Crystal  Symmetry  Method  Vibrational free energy (50 K) [meV/atom]
NiLi  P63/mmc  ML-r²SCAN  50.5
Sc2CoO4  #227  ML-r2SCAN+U  66.5
PtFe2O5  #15  ML-r2SCAN+U  70.3
YSb  Fm-3m  ML-r²SCAN  22.5
Ag6InZn3La3Ge3Te18  #1  ML-r2SCAN+rVV10  17.9
K2Sn3O4  P2/c  ML-r²SCAN  43.0
SrLa6SiW2Cl6O15  #4  ML-r²SCAN  55.7
MnGe2Si  #122  ML-r²SCAN  38.1
Ba2Ca2BiAsSe  C2  ML-r2SCAN+rVV10  19.3
KPO2N2H4  Cmm2  ML-r²SCAN  183.6
grossular (Al2Ca3Si3O12)  -  ML-r²SCAN  88.3
AgH12C20N5O5  P-1  ML-r²SCAN  189.7
SrVO6As  #14  ML-r²SCAN  73.7
Ru2BaP2  #139  ML-r²SCAN  39.8
Lu3Ca5O12Cl  #173  ML-r2SCAN+U  57.3
HgMgGe2As4  #82  ML-r²SCAN  30.2
NiSn(VO4)2  P21/m  ML-r2SCAN+U  75.5
TlLiS2  #147  ML-r2SCAN+rVV10  36.5
RuSO4F  #9  ML-r2SCAN+U  88.3
CoGe  #123  ML-r²SCAN  32.8
MnKBr3  #194  ML-r2SCAN+U+rVV10  16.7
Sr2Zn2AsP2  C2/m  ML-r²SCAN  29.1
Bi2Sn2Te5  R3m  ML-r2SCAN+rVV10  13.4
Al2Sr5P6  #55  ML-r²SCAN  36.3
Mo3WSe8  #187  ML-r2SCAN+rVV10  37.1
IrSc18LaCaO9  #1  ML-r²SCAN  47.5
TaSr3LiO6  #167  ML-r²SCAN  52.2
Ca(ClO4)2  P21/c  ML-r²SCAN  92.2
La6Sb14PdPt  #174  ML-r²SCAN  18.0
InNpSe4  P2/m  ML-r2SCAN+rVV10  21.8
FeLi2Cl4  #65  ML-r2SCAN+U  33.1
AcKTe2  #194  ML-r2SCAN+rVV10  14.7